# ML estimates for possibly hypothetical materials (not first-principles results)

compound	space group	functional	electron mass m* in the basal (ab) plane [m0]
rhombohedral Al4In2CoRhO12	R-3	ML-r2SCAN+U	4
tetragonal NaLiCa4Sb2O2	I4/mmm	ML-r2SCAN+rVV10	0.26
tetragonal GaGeIrO6	P4_2nm	ML-r2SCAN+U	4
hexagonal Ba4OCl6	P6_3mc	ML-DFT (r2SCAN)	0.6